Machine-learning estimates, not calculations

surrogate r²SCAN+rVV10 gives Fd-3m YRh2(110) on Pnnm NiSb2(110) an ideal work of separation of 3.21 J m-2.
surrogate r²SCAN+rVV10 predicts that hafnium (0001) bonded to α-cristobalite-type silica (001) (remark: this method failed a lab check: a work of adhesion's change between two substrates) has an ideal work of separation of 3.09 J m-2.
surrogate r²SCAN+rVV10 predicts that P-3m1 Tm2O2S(0001) on P3121 GaPO4(0001) has an ideal work of separation of 1.47 J m-2.
surrogate r²SCAN+rVV10 predicts that the ScNi2 (111)/palladium (111) interface has an ideal work of separation of 4.79 J m-2.
surrogate r²SCAN+rVV10 gives the copper(I) chloride (110)/sodium selenide (110) interface an ideal work of separation of 0.63 J m-2.
surrogate r²SCAN+rVV10 gives P63/mmc ZrNi3(10-10) on Pm-3m BaZrO3(100) (remark: this method failed a lab check: work of separation) an ideal work of separation of 2.21 J m-2.
surrogate r²SCAN+rVV10 predicts that the palladium monotelluride (10-10)/tantalum nitride (10-10) [P-62m] interface has an ideal work of separation of 2.01 J m-2.
surrogate r²SCAN+rVV10 gives the YGe (111)/titanium disilicide (001) [Cmcm] interface an ideal work of separation of 2 J m-2.
surrogate r²SCAN+rVV10 gives the CaZn2P2 (10-11)/lanthanum oxytelluride (102) interface an ideal work of separation of 0.7 J m-2.
surrogate r²SCAN+rVV10 gives Al(111) on Al2SiO5(001) (andalusite structure) (remark: this method failed a lab check: a work of adhesion's change between two substrates) an ideal work of separation of 0.83 J m-2.
surrogate r²SCAN+rVV10 gives the lanthanum nitride (100)/strontium molybdate (001) interface an ideal work of separation of 0.88 J m-2.
surrogate r²SCAN+rVV10 gives aluminum (111) bonded to V-terminated SrVO3 (001) (remark: this method has passed no lab check, and failed one on pairs that react) an ideal work of separation of 1.5 J m-2.
surrogate r²SCAN+rVV10 gives the thorium mononitride (100)/zirconium disilicide (001) interface an ideal work of separation of 2.05 J m-2.
surrogate r²SCAN+rVV10 gives the dihafnium sulfide (10-12)/trinickel boride (001) interface an ideal work of separation of 4.46 J m-2.
surrogate r²SCAN+rVV10 gives the copper aluminum ditelluride (110)/NbRuSb (110) interface an ideal work of separation of 1.95 J m-2.
surrogate r²SCAN+rVV10 gives the BaNbO3 (100)/sodium (110) interface an ideal work of separation of 0.69 J m-2.